ML estimates for known or invented materials (not first-principles results).

With ML-r2SCAN, we obtain for YAc2Se4 in P2/m a plasma frequency of 2.85 eV.

Calculations on the (10-1) surface of ZnBe9Se10 in C2/m with ML-r2SCAN yield a surface energy of 0.40 J/m2.